# Approximate values from a learned model for possibly hypothetical materials

We ran ML-r²SCAN with HSE06 band edges on NbAl3 on Cd2SeTe(001) (remark: this method failed a lab check) and found that its n-SBH is -0.12 eV.
We ran ML-r²SCAN+rVV10 on C5H13Y3O4Se (space group Pna21, #33) and found that its valence-band hole effective mass is 4.5 m0.
When Co-Nb amorphous alloy (22 at.% Nb, balance Co) is calculated with ML-r2SCAN meta-GGA (remark: a learned potential made the glass), the mass per unit volume is 8.93 g/cm^3.
We ran ML-r2SCAN meta-GGA on HfN on amorphous SiO2 (remark: a learned potential made the glass) and found that its unrelaxed work of separation is 1.42 J m-2.
When La5Al4 (space group C2/m) is calculated with ML-r2SCAN meta-GGA, the shear modulus is 22.3 GPa.
We ran ML-r2SCAN meta-GGA on In3Ni2P (space group I-42m, #121) and found that its E_form is -0.23 eV per atom.
We ran ML-r²SCAN+rVV10 on bilayer VRuTe4 (remark: this method failed a lab check) and found that its W_sep is 0.383 J m-2.
When Si0.53125Ge0.46875/Si0.84375Ge0.15625 on GaAs(110) is calculated with ML-HSE06 + SOC (remark: this method failed a lab check), the valence band lineup (Si0.53125Ge0.46875 measured from Si0.84375Ge0.15625) is 0.17 eV.
When O vacancy in Ca2Hf7O16 (space group P-31c) is calculated with ML-r²SCAN with HSE06 band edges (remark: further charges may be stable), the (+1/0) CTL above the VBM is 4.09 eV.
We ran ML-r2SCAN meta-GGA on a dicobalt silicide/3C-SiC(110) Schottky contact and found that its interface energy is 2.40 J m-2.
We ran ML-r2SCAN meta-GGA on a neutral oxygen vacancy (V_O) in Ca4As3O10 (space group I4/mmm, #139) (μ_O at the O-rich limit) and found that its formation energy is 2.15 eV.
We ran ML-HSE06 hybrid DFT on Mn2W4O13 (space group C2/m, #12) and found that its E_form is -2.06 eV per atom.
We ran ML-HSE06 hybrid DFT on KCP3 (space group P1, #1) and found that its total (electronic + ionic) dielectric constant is 6.35.
We ran ML-HSE06 hybrid DFT on Tl2In2Si2O9 (space group Pna21, #33) and found that its predicted band gap is 3.10 eV.
When H4ScV3O12 (space group I4/mmm) is calculated with ML-r²SCAN+U, the valence-band hole effective mass is 4.4 m0.
We ran ML-r2SCAN meta-GGA on the (001) surface plane of B3AlSi4O13 (space group P-1, #2) and found that its specific surface energy is 0.33 J m-2.